{"compound": "trigonal Ga3 Np4 O16 Sm1", "space_group": "P3m1, No. 156", "method": "ML-r2SCAN+U and HSE06", "ε(0)": 21.0}
{"compound": "cubic Al5 La3 O12", "space_group": "Ia-3d, No. 230", "method": "ML-DFT (r2SCAN)", "ε(0)": 12.5}